Learned estimates of DFT results for known or invented materials (not simulated directly).

ZrSn2O6 (C2/c, No. 15), Sn_Zr defect, growth conditions giving the lowest defect formation energy | ML-r2SCAN with HSE06 band edges (remark: further charges may be stable) | formation energy with the Fermi level at midgap: 0.2 eV